Predictions of a model fitted to DFT for real and hypothetical materials (not simulated directly):

formula; symmetry; theory; result
W2Rh9Zn; P4/mmm, No. 123; ML-r2SCAN; intraband plasma frequency 4.66 eV
V6AuAl5; Immm, No. 71; ML-r2SCAN; intraband plasma frequency 2.60 eV
TiV3Sb2; P-3m1; ML-r2SCAN; intraband plasma frequency 1.68 eV
La7YSe16; P4/nmm, No. 129; ML-r2SCAN; intraband plasma frequency 4.53 eV
CaAl2Tl3Zn9Ni2; P-6m2, No. 187; ML-r2SCAN; intraband plasma frequency 4.79 eV
Ca3Rh4Zn4; C2/m, No. 12; ML-r2SCAN; intraband plasma frequency 2.90 eV
Sr2Hf3Ta6Si9; R3, No. 146; ML-r2SCAN, from the Fermi surface; average plasma frequency 2.16 eV
AlRhIn2; Cmcm, No. 63; ML-r2SCAN; intraband plasma frequency 4.50 eV